Machine-learning estimates, not calculations

SiC(100) [F-43m]/SiSe2(010); estimated r²SCAN+rVV10; interfacial work of separation 2.95 J/m2
Nb2O5(110)/Pt3Sn(111) interface; estimated r²SCAN+rVV10 (remark: this method failed a lab check: a work of adhesion's change between two substrates); interfacial work of separation 0.95 J/m2
CaMg2Sb2(10-11)/Te(10-10); estimated r²SCAN+rVV10; interfacial work of separation 0.44 J/m2
Pt2Ge(10-10)/GaP(100); estimated r²SCAN+rVV10 (remark: this method failed a lab check: work of separation); interfacial work of separation 2.67 J/m2
W5Si3(101)/Nb6C5(11-1); estimated r²SCAN+rVV10; interfacial work of separation 4.96 J/m2
Ta-terminated Ta2N(0001)/Mg(0001) interface; estimated r²SCAN+rVV10 (remark: this method has passed no lab check, and failed one on pairs that react); interfacial work of separation 3.09 J/m2
RbGeI3(100)/AlAs(110); estimated r²SCAN+rVV10; interfacial work of separation 0.55 J/m2
Sr(111) on Sc-ended ScB2(11−21) (aluminium diboride structure); estimated r²SCAN+rVV10 (remark: this method has passed no lab check, and failed one on pairs that react); interfacial work of separation 1.13 J/m2
ZrB2(11-20)/LiZn(111); estimated r²SCAN+rVV10; interfacial work of separation 2.75 J/m2
TiSi2(001) [Fddd]/NiAl(111); estimated r²SCAN+rVV10; interfacial work of separation 3.74 J/m2
Ir(111)/RbI(110); estimated r²SCAN+rVV10 (remark: this method failed a lab check: work of separation); interfacial work of separation 0.68 J/m2
ferroelectric orthorhombic HfO2(100)/CaMoO4(001); estimated r²SCAN+rVV10; interfacial work of separation 2.3 J/m2
Sc(0001) on SiO2(100) (rutile structure); estimated r²SCAN+rVV10 (remark: this method failed a lab check: a work of adhesion's change between two substrates); interfacial work of separation 2.06 J/m2
Mg(10-10)/Rb2PtC2(10-10); estimated r²SCAN+rVV10 (remark: this method failed a lab check: work of separation); interfacial work of separation 0.45 J/m2
VNi3(101)/HfN(100); estimated r²SCAN+rVV10; interfacial work of separation 3.58 J/m2
V2C(010)/NiTiO3(0001); estimated r²SCAN+rVV10 (remark: this method failed a lab check: work of separation); interfacial work of separation 2.46 J/m2
CuS(0001)/RbLuO2(0001); estimated r²SCAN+rVV10 (remark: this method failed a lab check: work of separation); interfacial work of separation 0.75 J/m2
Ta3B2(100)/HfSiO4(100); estimated r²SCAN+rVV10 (remark: this method failed a lab check: work of separation); interfacial work of separation 1.95 J/m2
Fm-3m NiSi2(111) on Fm-3m PbSe(111); estimated r²SCAN+rVV10 (remark: this method failed a lab check: work of separation); interfacial work of separation 0.57 J/m2
Nb3Te(110)/Mg2Si(110); estimated r²SCAN+rVV10 (remark: this method failed a lab check: work of separation); interfacial work of separation 2.83 J/m2
Fm-3m TiC(100) on F-43m InP(110); estimated r²SCAN+rVV10 (remark: this method failed a lab check: work of separation); interfacial work of separation 1.04 J/m2
ZrB12(110)/TbTe(100); estimated r²SCAN+rVV10; interfacial work of separation 1.87 J/m2
Co2MnGa(100)/Ti3AlC(110); estimated r²SCAN+rVV10; interfacial work of separation 4.86 J/m2
LaRh2(110)/ZrW2(110); estimated r²SCAN+rVV10; interfacial work of separation 5.04 J/m2
P21/c Sr2B2O5(001) on F-43m AlP(110); estimated r²SCAN+rVV10; interfacial work of separation 1.69 J/m2
MnIr(101)/Ni2Ge(101); estimated r²SCAN+rVV10; interfacial work of separation 3.67 J/m2
Ru(0001)/Y2C3(110); estimated r²SCAN+rVV10; interfacial work of separation 2.89 J/m2
Ir(100)/Cu(111); estimated r²SCAN+rVV10; interfacial work of separation 4.55 J/m2
ThRh3(111)/Mo2N(001); estimated r²SCAN+rVV10; interfacial work of separation 3.4 J/m2
RhSi(100)/LuRh2(100); estimated r²SCAN+rVV10; interfacial work of separation 3.39 J/m2
LaRh2(111)/PrPt2(111); estimated r²SCAN+rVV10; interfacial work of separation 3.82 J/m2
Pnma BaCu2Se2(100) on R-3m KNdS2(0001); estimated r²SCAN+rVV10; interfacial work of separation 0.86 J/m2